Approximate values from a learned model for materials that may not exist (not simulated directly)

With ML-DFT (r2SCAN), we obtain for CaSc2Ge4 [Immm] an absorption of a small sphere in water (400 to 700 nm) of 12.3 μm²/μm³. With ML-DFT (r2SCAN), we obtain for YSc5Si3Sb2Au3 [Pc] an absorption of a small sphere in water (400 to 700 nm) of 13.5 μm²/μm³. With ML-DFT (r2SCAN), we obtain for Co3Fe2Te4 [P4_2/m] an absorption of a small sphere in water (400 to 700 nm) of 16.2 μm²/μm³. With ML-DFT (r2SCAN), we obtain for Pd8AsP2 [C2/m] an absorption of a small sphere in water (400 to 700 nm) of 18.3 μm²/μm³. Calculations on Zn2SnBi [Pmmn] with ML-r2SCAN+rVV10 yield an absorption of a small sphere in water (400 to 700 nm) of 7.83 μm²/μm³. Calculations on HfScSnN [R-3m] with ML-DFT (r2SCAN) yield an absorption of a small sphere in water (400 to 700 nm) of 16.4 μm²/μm³. Calculations on La6As3GaS2 [C2/m] with ML-r2SCAN+rVV10 yield an absorption of a small sphere in water (400 to 700 nm) of 14.0 μm²/μm³. Calculations on ScRu2Sn3 [Cmcm] with ML-DFT (r2SCAN) yield an absorption of a small sphere in water (400 to 700 nm) of 12.0 μm²/μm³. With ML-DFT (r2SCAN), we obtain for La2Pd6Ge3 [P-62m] an absorption of a small sphere in water (400 to 700 nm) of 16.4 μm²/μm³. With ML-DFT (r2SCAN), we obtain for Ca3Cu4Ge2 [C2/m] an absorption of a small sphere in water (400 to 700 nm) of 26.8 μm²/μm³. Calculations on TiNb2C3 [Immm] with ML-DFT (r2SCAN) yield an absorption of a small sphere in water (400 to 700 nm) of 13.7 μm²/μm³. With ML-DFT (r2SCAN), we obtain for Sc3Ni2Pt [P4/mmm] an absorption of a small sphere in water (400 to 700 nm) of 23.0 μm²/μm³. With ML-DFT (r2SCAN), we obtain for Fe5Rh4Pt [P4/mmm] an absorption of a small sphere in water (400 to 700 nm) of 9.8 μm²/μm³. With ML-DFT (r2SCAN), we obtain for NdNiSn4 [Cmcm] an absorption of a small sphere in water (400 to 700 nm) of 12.3 μm²/μm³. Calculations on AgIr2O6 [P2_1/m] with ML-DFT (r2SCAN) yield an absorption of a small sphere in water (400 to 700 nm) of 22.0 μm²/μm³. With ML-DFT (r2SCAN), we obtain for PuB2C [R-3m] an absorption of a small sphere in water (400 to 700 nm) of 15.9 μm²/μm³. Calculations on SbOs2 [P6_3/mmc] with ML-DFT (r2SCAN) yield an absorption of a small sphere in water (400 to 700 nm) of 8.86 μm²/μm³. Calculations on ordered Nb0.8Ta0.2Rh [P4/mmm] with ML-DFT (r2SCAN) yield an absorption of a small sphere in water (400 to 700 nm) of 9.7 μm²/μm³. With ML-DFT (r2SCAN), we obtain for Ti3Zn9Ni15Ir [P-3m1] an absorption of a small sphere in water (400 to 700 nm) of 13.9 μm²/μm³. With ML-DFT (r2SCAN), we obtain for LaRh4Sb [F-43m] an absorption of a small sphere in water (400 to 700 nm) of 14.4 μm²/μm³. With ML-DFT (r2SCAN), we obtain for La2Pd2Ge [Immm] an absorption of a small sphere in water (400 to 700 nm) of 15.5 μm²/μm³. With ML-DFT (r2SCAN), we obtain for CaAg10Ga2 [Fmmm] an absorption of a small sphere in water (400 to 700 nm) of 22.4 μm²/μm³. With ML-DFT (r2SCAN), we obtain for Sr2Zn4SbAl3 [P-4m2] an absorption of a small sphere in water (400 to 700 nm) of 12.6 μm²/μm³. With ML-DFT (r2SCAN), we obtain for ScPd2 [P6_3/mmc] an absorption of a small sphere in water (400 to 700 nm) of 12.9 μm²/μm³.